Crystal, Functional, Remark, Result
NaF (100)/Ga₄GeO₈ (001) heterojunction, ML-r2SCAN+rVV10 with HSE06 band edges, -, valence band lineup (NaF measured from Ga₄GeO₈) -1.23 eV
"LaNbO₄ (110)/GaAs (111)A heterojunction, lattice match 3", ML-r2SCAN+rVV10 with HSE06 band edges, -, valence band lineup (LaNbO₄ measured from GaAs) -3.45 eV
P63/mmc InGaO3(0001) on F-43m CdTe(110), ML-r2SCAN+rVV10 with HSE06 band edges, -, valence band lineup (InGaO₃ measured from CdTe) -2.73 eV
InSe (0001) [P6₃/mmc]/Ca₄P₂O (001) heterojunction, ML-r2SCAN+rVV10 with HSE06 band edges, -, valence band lineup (InSe measured from Ca₄P₂O) -0.87 eV
WSe₂ (0001)/SrSb₂O₆ (101̄2) heterojunction, ML-r2SCAN+rVV10 with HSE06 band edges, -, valence band lineup (WSe₂ measured from SrSb₂O₆) 3.31 eV
rhombohedral BaTiO₃ (112̄0)/La₂Si₂O₇ (001) heterojunction, ML-r2SCAN+rVV10 with HSE06 band edges, -, valence band lineup (BaTiO₃ measured from La₂Si₂O₇) 0.36 eV
C2/c LuNbO4(110) on P-3m1 Ge2Sb2Te5(0001), ML-r2SCAN+rVV10 with HSE06 band edges, -, valence band lineup (LuNbO₄ measured from Ge₂Sb₂Te₅) -1.96 eV
SrF₂ (111)/SrF₂ (110) heterojunction, ML-r2SCAN+rVV10 with HSE06 band edges, -, valence band lineup (film measured from the substrate) 0.08 eV
Fm-3m NaI(100) on Pn-3m Cu2O(110), ML-r2SCAN+rVV10 with HSE06 band edges, -, valence band lineup (NaI measured from Cu₂O) -1.60 eV
RbCaF₃ (100)/TaON (111̄) heterojunction, ML-r2SCAN+rVV10 with HSE06 band edges, -, valence band lineup (RbCaF₃ measured from TaON) -3.36 eV
InGaSb₂ (100) [zincblende (110)]/AgGaTe₂ (110) heterojunction, ML-r2SCAN+rVV10 with HSE06 band edges, -, valence band lineup (InGaSb₂ measured from AgGaTe₂) 0.49 eV
Pnma MoO3(100) on Pn-3m Cu2O(110), ML-r2SCAN+rVV10 with HSE06 band edges, -, valence band lineup (MoO₃ measured from Cu₂O) -2.09 eV
Ba₄Ta₂O₉ (0001)/AlGaAs₂ (001) [zincblende (100)] heterojunction, ML-r2SCAN+rVV10 with HSE06 band edges, -, valence band lineup (Ba₄Ta₂O₉ measured from AlGaAs₂) -2.60 eV
Fm-3m Na2Se(111) on Fm-3m NaCl(110), ML-r2SCAN+rVV10 with HSE06 band edges, -, valence band lineup (Na₂Se measured from NaCl) 2.66 eV
Fm-3m LiI(100) on R-3m RbLuSe2(0001), ML-r2SCAN+rVV10 with HSE06 band edges, -, valence band lineup (LiI measured from RbLuSe₂) -4.21 eV
Fdd2 Sr3P4(110) on P-43m Cu3NbS4(100), ML-r2SCAN+rVV10 with HSE06 band edges, -, valence band lineup (Sr₃P₄ measured from Cu₃NbS₄) 1.42 eV
Ba₃Nb₂O₈ (0001)/GaPO₄ (101̄0) heterojunction, ML-r2SCAN+rVV10 with HSE06 band edges, -, valence band lineup (Ba₃Nb₂O₈ measured from GaPO₄) 3.54 eV
cubic BN (110)/LaGaO₃ (001) heterojunction, ML-r2SCAN+rVV10 with HSE06 band edges, -, valence band lineup (BN measured from LaGaO₃) 1.94 eV
P63/mmc MoSe2(0001) on R-3 In6WO12(0001), ML-r2SCAN+rVV10 with HSE06 band edges, -, valence band lineup (MoSe₂ measured from In₆WO₁₂) 2.26 eV
"As₂Te₃ (100)/Ge (110) heterojunction, lattice match 2", ML-r2SCAN+rVV10 with HSE06 band edges, -, valence band lineup (As₂Te₃ measured from Ge) -0.47 eV
Nd₂O₃ (011̄1)/GeSe (001) heterojunction, ML-r2SCAN+rVV10 with HSE06 band edges, 4f levels left out, valence band lineup (Nd₂O₃ measured from GeSe) -2.41 eV
C2/c YNbO4(22-1) on I41/amd CaCrO4(110), ML-r2SCAN+rVV10 with HSE06 band edges, -, valence band lineup (YNbO₄ measured from CaCrO₄) 0.59 eV
ZnTe (100)/Ba₂ZnN₂ (001) heterojunction, ML-r2SCAN+rVV10 with HSE06 band edges, -, valence band lineup (ZnTe measured from Ba₂ZnN₂) -0.43 eV
TeO₃ (011̄2)/cubic GeTe (110) heterojunction, ML-r2SCAN+rVV10 with HSE06 band edges, -, valence band lineup (TeO₃ measured from GeTe) -3.27 eV